# A fitted model's guesses for materials that may not exist (not calculations)

1. a-In–Ge–Se–S (5 at.% In, 26 at.% Ge, 29 at.% Se and 40 at.% S): ML-r²SCAN (remark: a learned potential made the glass) static dielectric constant ε$_0$ 7.6